# Approximate values from a learned model for real and hypothetical materials

We ran ML-hybrid DFT (HSE06) on Ba4Ca2In6SbAs7 (P1) and found that its predicted band gap is 0.6 eV. We ran ML-hybrid DFT (HSE06) on ordered ZnSe$_{0.8}$S$_{0.2}$ (Cmc2$_1$, No. 36) and found that its predicted band gap is 2.6 eV.